{"formula": "film of tetragonal NbAs(103) on monoclinic Ga2O3(100)", "xc": "ML-r²SCAN+rVV10 with HSE06 band edges", "remark": "this method failed a lab check", "Schottky barrier height for electrons [eV]": 0.82}
{"formula": "amorphous Zr55Al25Ta20 oxide", "xc": "ML-r²SCAN+rVV10", "remark": "a learned potential made the glass", "Young's modulus E [GPa]": 132}
{"formula": "bilayer Mn2Se", "xc": "ML-r²SCAN+rVV10", "remark": "this method failed a lab check", "separation work [J/m^2]": 0.421}
{"formula": "Si0.59375Ge0.40625/Ge on Si0.1875Ge0.8125(001)", "xc": "ML-HSE06 with spin–orbit coupling", "remark": "this method failed a lab check", "hole barrier from Si0.59375Ge0.40625 into Ge [eV]": -0.42}